Estimated by a model fitted to DFT

B20 PdGa(100)/bcc V(110) junction
functional: estimated r2SCAN+rVV10
work of interfacial separation: 3.67 J m⁻²

hexagonal Ru7B3(11-20)/hexagonal Ti2AlC(0001) junction
functional: estimated r2SCAN+rVV10
work of interfacial separation: 5.41 J m⁻²

cubic Mo3Ge(100)/chalcopyrite CuBS2(101) junction
functional: estimated r2SCAN+rVV10
remark: this method failed a lab check: work of separation
work of interfacial separation: 2.41 J m⁻²

tetragonal Ba3SiO5(001)/ferroelectric orthorhombic HfO2(100) junction
functional: estimated r2SCAN+rVV10
work of interfacial separation: 1.53 J m⁻²

Pm-3n Nb3Au(111) on P-3m1 CaMg2N2(0001)
functional: estimated r2SCAN+rVV10
remark: this method failed a lab check: work of separation
work of interfacial separation: 2.52 J m⁻²

rhombohedral NaErS2(10-14)/rhombohedral NaLuS2(10-14) junction
functional: estimated r2SCAN+rVV10
work of interfacial separation: 1.32 J m⁻²

Pm-3n V3Ge(100) on Fm-3m TaC(100)
functional: estimated r2SCAN+rVV10
work of interfacial separation: 2.86 J m⁻²

hexagonal NdGa2(10-12)/L12 ThRh3(110) junction
functional: estimated r2SCAN+rVV10
work of interfacial separation: 4.14 J m⁻²

cubic ZrN(100)/tetragonal Ti4O5(100) junction
functional: estimated r2SCAN+rVV10
work of interfacial separation: 1.68 J m⁻²

Fm-3m PrH2(111) on P63/mmc Hf(0001)
functional: estimated r2SCAN+rVV10
work of interfacial separation: 2.24 J m⁻²

tetragonal TeO2(100)/β-TeO3(01-12) junction
functional: estimated r2SCAN+rVV10
work of interfacial separation: 0.82 J m⁻²

tetragonal AlGaAs2(100) [zincblende (110)]/tetragonal InGaAs2(100) [zincblende (110)] junction
functional: estimated r2SCAN+rVV10
work of interfacial separation: 1.71 J m⁻²